Neural-network predictions for possibly hypothetical materials:

Within ML-r2SCAN with HSE06 band edges, the H_i defect in double perovskite Sr2CaMoO6 (remark: further charges may be stable) is found to have a transition level above valence band (+1/0) of 3.18 eV.

Within ML-RPBE, the Lu3Ir(010) surface (Pnma) is found to have an adsorption energy of OH by RPBE of -2.49 eV.

Within ML-r²SCAN, IrSbS (Pca2_1) is found to have a static dielectric constant of 18.8.

Within ML-r²SCAN, the Ti2MoCu(110) surface (P4/mmm) is found to have a work function of 4.36 eV.

Mo3Pt on amorphous ZrO2 with 4.5 O/nm² between them was studied in ML-r²SCAN (remark: a learned potential made the glass; this method failed a lab check), where its effective work function equals 4.47 eV.

Within ML-r2SCAN+rVV10, Ba3Sb2Se8 (P2_1/c) is found to have an electron effective mass of 0.54 electron masses.

the Ca3Ni8Ag(10-17) surface (R3m) was studied in ML-r²SCAN, where its work function equals 3.27 eV.

Within ML-r²SCAN, the Sc3Ni6Ge2(100) surface (Im-3m) is found to have a work function of 3.66 eV.

the FeSe2O5(100) surface (C2/c) was studied in ML-r2SCAN+U, where its surface energy equals 0.20 J/m².

arsenic pentoxide (Cc) was studied in ML-r²SCAN, where its shear modulus equals 49 GPa.

Rb2Hf10CN11 (P6_3mc) was studied in ML-r²SCAN, where its plasma frequency equals 3.37 eV.

Within ML-r2SCAN with HSE06 band edges, the Ir_Zn defect in ZnBe3Se4 (P-43m) (at the defect's most favorable μ limit) (remark: further charges may be stable) is found to have a formation energy with Fermi level in mid gap of 2.19 eV.